Learned estimates of DFT results (not calculations)

amorphous Y82Hf18
functional: ML-r²SCAN
remark: a learned potential made the glass
density: 5.73 g/cm³

a-Zr$_{12.9}$Ti$_{11.6}$Ta$_{6.5}$Ge$_{1.3}$O$_{67.7}$
functional: ML-r2SCAN+rVV10
remark: a learned potential made the glass
density: 5.52 g/cm³

a-Si$_{15}$Ge$_{12.7}$Hf$_{9.7}$O$_{38.2}$N$_{24.4}$
functional: ML-r2SCAN+rVV10
remark: a learned potential made the glass
density: 5.20 g/cm³

amorphous Nb66Si34 oxide
functional: ML-r2SCAN+rVV10
remark: a learned potential made the glass
density: 3.48 g/cm³

a-Zr$_{14.1}$Ta$_{11.6}$P$_{4.9}$O$_{69.4}$
functional: ML-r2SCAN+rVV10
remark: a learned potential made the glass
density: 5.83 g/cm³

calcium-niobium-boron metallic glass (58 at.% Ca, 32 at.% Nb and 10 at.% B)
functional: ML-r²SCAN
remark: a learned potential made the glass
density: 2.81 g/cm³

amorphous Hf40Al37Ti23 oxide
functional: ML-r2SCAN+rVV10
remark: a learned potential made the glass
density: 6.27 g/cm³

amorphous Mo62Si38
functional: ML-r²SCAN
remark: a learned potential made the glass
density: 7.92 g/cm³

a-Y$_{25.7}$Hf$_{5.9}$Ta$_{5.1}$O$_{63.2}$
functional: ML-r2SCAN+rVV10
remark: a learned potential made the glass
density: 6.43 g/cm³

amorphous Hf89Si11 oxynitride with 50% N
functional: ML-r2SCAN+rVV10
remark: a learned potential made the glass
density: 9.44 g/cm³

amorphous zinc-germanium (23 at.% Zn and 77 at.% Ge)
functional: ML-r2SCAN+rVV10
remark: a learned potential made the glass
density: 5.50 g/cm³

amorphous niobium-arsenic-sulfur (8 at.% Nb, 54 at.% As and 38 at.% S)
functional: ML-r2SCAN+rVV10
remark: a learned potential made the glass
density: 3.81 g/cm³

amorphous barium-arsenic-selenium-sulfur (35 at.% Ba, 6 at.% As, 9 at.% Se and 50 at.% S)
functional: ML-r2SCAN+rVV10
remark: a learned potential made the glass
density: 4.52 g/cm³

amorphous Si45Ca39Mo16 oxynitride with 40% N
functional: ML-r2SCAN+rVV10
remark: a learned potential made the glass
density: 3.39 g/cm³

a-Zr$_{23.9}$Ti$_{5.6}$Ba$_{5.6}$O$_{64.8}$
functional: ML-r2SCAN+rVV10
remark: a learned potential made the glass
density: 5.19 g/cm³

zirconium-molybdenum metallic glass (79 at.% Zr and 21 at.% Mo)
functional: ML-r²SCAN
remark: a learned potential made the glass
density: 7.09 g/cm³

a-Zr$_{30.5}$B$_{1.7}$La$_{1.7}$O$_{66.1}$
functional: ML-r2SCAN+rVV10
remark: a learned potential made the glass
density: 5.45 g/cm³

a-Ta$_{18.2}$Ge$_{10.6}$Ti$_{1.5}$O$_{69.7}$
functional: ML-r2SCAN+rVV10
remark: a learned potential made the glass
density: 6.15 g/cm³

amorphous Al64Mo36 oxide
functional: ML-r2SCAN+rVV10
remark: a learned potential made the glass
density: 4.21 g/cm³

a-Hf$_{19.6}$Ba$_{11}$Mg$_{7.5}$Ta$_{1.2}$O$_{60.7}$
functional: ML-r2SCAN+rVV10
remark: a learned potential made the glass
density: 7.07 g/cm³

amorphous Sn42Zn35In23 oxide
functional: ML-r2SCAN+rVV10
remark: a learned potential made the glass
density: 6.44 g/cm³

amorphous Co73Fe17Zr10
functional: ML-r²SCAN
remark: a learned potential made the glass
density: 8.38 g/cm³

a-B$_{25.8}$Si$_{16.5}$O$_{30}$N$_{27.7}$
functional: ML-r2SCAN+rVV10
remark: a learned potential made the glass
density: 2.21 g/cm³

a-In$_{22.6}$Sn$_{8.5}$Zr$_{5.9}$O$_{62.9}$
functional: ML-r2SCAN+rVV10
remark: a learned potential made the glass
density: 6.55 g/cm³

amorphous nickel-germanium-selenium (24 at.% Ni, 56 at.% Ge and 20 at.% Se)
functional: ML-r2SCAN+rVV10
remark: a learned potential made the glass
density: 5.65 g/cm³

a-Si$_{25}$Nb$_{5.6}$Ca$_{4.6}$O$_{57}$N$_{7.8}$
functional: ML-r2SCAN+rVV10
remark: a learned potential made the glass
density: 2.90 g/cm³

amorphous Al40In33W17Sn10 oxide
functional: ML-r2SCAN+rVV10
remark: a learned potential made the glass
density: 5.67 g/cm³

a-Sn$_{20.7}$Ge$_{8.3}$Ga$_{4.1}$Pb$_{1.4}$O$_{65.5}$
functional: ML-r2SCAN+rVV10
remark: a learned potential made the glass
density: 6.00 g/cm³

a-Sc$_{11.4}$W$_{8.4}$La$_{7.1}$Ti$_{6.7}$O$_{66.4}$
functional: ML-r2SCAN+rVV10
remark: a learned potential made the glass
density: 5.41 g/cm³

a-In$_{14.8}$W$_{8.6}$Si$_{6.9}$Zn$_{4.1}$O$_{65.7}$
functional: ML-r2SCAN+rVV10
remark: a learned potential made the glass
density: 5.83 g/cm³

amorphous Si71Ga29 oxide
functional: ML-r2SCAN+rVV10
remark: a learned potential made the glass
density: 2.78 g/cm³

amorphous Ta72Al15Mo13 oxide
functional: ML-r2SCAN+rVV10
remark: a learned potential made the glass
density: 6.62 g/cm³